Learned estimates of DFT results for materials that may not exist.

BeNiF<sub>4</sub> in No. 65 / ML-r²SCAN+U and HSE06 / static permittivity: 4.64
MgZn<sub>2</sub>CdS<sub>4</sub> in No. 1 / ML-HSE06+D3 / static permittivity: 7.8
Na<sub>2</sub>RuTeO<sub>6</sub> in No. 146 / ML-r²SCAN / static permittivity: 10.3
MoO3 in Cmcm / ML-r²SCAN / static permittivity: 61.5